Learned estimates of DFT results (not first-principles results).

We ran ML-r²SCAN + spin-orbit coupling on Si7H7BiO (P21/c) and found that its energy separation of the spin-split conduction bands is 0.0 meV.
We ran ML-r²SCAN + spin-orbit coupling on Zn3In2Te6 (Cm, no. 8) and found that its energy separation of the spin-split conduction bands is 1.3 meV.
We ran ML-r²SCAN + spin-orbit coupling on AgAl(SeO4)2 (C2/m, no. 12) and found that its energy separation of the spin-split conduction bands is 0.0 meV.
We ran ML-r²SCAN + spin-orbit coupling on Zn2CaO3 (Cc, no. 9) and found that its energy separation of the spin-split conduction bands is 0.0 meV.
We ran ML-r²SCAN + spin-orbit coupling on Fr4Cs9Rb2Pd6Se12I3 (C2/m) and found that its energy separation of the spin-split conduction bands is 0.0 meV.
We ran ML-r²SCAN + spin-orbit coupling on CaGeGa2S6 (R-3, no. 148) and found that its energy separation of the spin-split conduction bands is 0.0 meV.
When C4H10BClN2O (P-1, no. 2) is calculated with ML-r²SCAN + spin-orbit coupling, the energy separation of the spin-split conduction bands is 0.0 meV.
We ran ML-r²SCAN + spin-orbit coupling on FrCsS (P4/nmm, no. 129) and found that its energy separation of the spin-split conduction bands is 0.0 meV.
When SbAs4O12 (P-1, no. 2) is calculated with ML-r²SCAN + spin-orbit coupling, the energy separation of the spin-split conduction bands is 0.0 meV.
We ran ML-r²SCAN + spin-orbit coupling on Na4ZnW3N8 (R-3m, no. 166) and found that its energy separation of the spin-split conduction bands is 0.0 meV.
We ran ML-r²SCAN + spin-orbit coupling on C6H12CuN6O10 (P-1) and found that its energy separation of the spin-split conduction bands is 0.0 meV.
When K2HfGeO5 (P4/nmm, no. 129) is calculated with ML-r²SCAN + spin-orbit coupling, the energy separation of the spin-split conduction bands is 0.0 meV.
We ran ML-r²SCAN + spin-orbit coupling on YAsS3 (C2/c) and found that its energy separation of the spin-split conduction bands is 0.0 meV.
When CsVSiS5 (P-1, no. 2) is calculated with ML-r²SCAN + spin-orbit coupling, the energy separation of the spin-split conduction bands is 0.0 meV.
We ran ML-r²SCAN + spin-orbit coupling on Ba2MgGa4Se9 (Cm, no. 8) and found that its energy separation of the spin-split conduction bands is 0.0 meV.
When FrCs2Au3Br12 (P-1, no. 2) is calculated with ML-r²SCAN + spin-orbit coupling, the energy separation of the spin-split conduction bands is 0.0 meV.
When PtZrSe (P213, no. 198) is calculated with ML-r²SCAN + spin-orbit coupling, the energy separation of the spin-split conduction bands is 43.4 meV.
When Si15H10ClFO3S (P-1) is calculated with ML-r²SCAN + spin-orbit coupling, the energy separation of the spin-split conduction bands is 0.0 meV.
We ran ML-r²SCAN + spin-orbit coupling on Ga2Se5 (I4/m, no. 87) and found that its energy separation of the spin-split conduction bands is 0.0 meV.
We ran ML-r²SCAN + spin-orbit coupling on La2WO6 (P-1, no. 2) and found that its energy separation of the spin-split conduction bands is 0.0 meV.
When KLi2Sb (Fm-3m, no. 225) is calculated with ML-r²SCAN + spin-orbit coupling, the energy separation of the spin-split conduction bands is 0.0 meV.
When RbBeCd2H4NF8 (Pmma, no. 51) is calculated with ML-r²SCAN + spin-orbit coupling, the energy separation of the spin-split conduction bands is 0.0 meV.
We ran ML-r²SCAN + spin-orbit coupling on Rb3Li2IO6 (C2/m, no. 12) and found that its energy separation of the spin-split conduction bands is 0.0 meV.
When Li2BeP4H24C12O14 (P-1, no. 2) is calculated with ML-r²SCAN + spin-orbit coupling, the energy separation of the spin-split conduction bands is 0.0 meV.
When Rb2Mg(TeO3)2 (R-3m, no. 166) is calculated with ML-r²SCAN + spin-orbit coupling, the energy separation of the spin-split conduction bands is 0.0 meV.
We ran ML-r²SCAN + spin-orbit coupling on Na2Nb2(P2O7)3 (P63/m, no. 176) and found that its energy separation of the spin-split conduction bands is 0.0 meV.
When Be3SbAs (Pm-3m, no. 221) is calculated with ML-r²SCAN + spin-orbit coupling, the energy separation of the spin-split conduction bands is 0.0 meV.
We ran ML-r²SCAN + spin-orbit coupling on SrSiV2O8 (C2/c, no. 15) and found that its energy separation of the spin-split conduction bands is 0.0 meV.
We ran ML-r²SCAN + spin-orbit coupling on AgCd2GaS4 (Cm, no. 8) and found that its energy separation of the spin-split conduction bands is 0.0 meV.
We ran ML-r²SCAN + spin-orbit coupling on CaSbO2Br (Cmcm, no. 63) and found that its energy separation of the spin-split conduction bands is 0.0 meV.
When K2SeCl2F4 (I4/mmm, no. 139) is calculated with ML-r²SCAN + spin-orbit coupling, the energy separation of the spin-split conduction bands is 0.0 meV.
When Ag2MoS4 (Pnma, no. 62) is calculated with ML-r²SCAN + spin-orbit coupling, the energy separation of the spin-split conduction bands is 0.0 meV.